Estimates, from a fitted model

For each compound: ML-estimated ΔH_f [eV/at.]; ML-estimated linear expansion coefficient [×10⁻⁶ K⁻¹]; ML-estimated volume per atom [Å^3]
PdErBr₂Cl₃ = -1.62 23.0 29
Rh₂Al₅ = -0.75 11.4 14.9
HSiBrO = -1.36 24.1 20
NiLi₂GeO₄ = -2.00 12.9 10.3
MgSeO₄ (magnesium selenate) = -1.67 12.5 12.0
In₁₁La₂₈ = -0.40 11.3 33
Ni4B (P4/nmm) = -0.20 11.3 9.7
Fe₀.₉₆₉Cr₀.₀₅₁Se = -0.36 16.4 19.0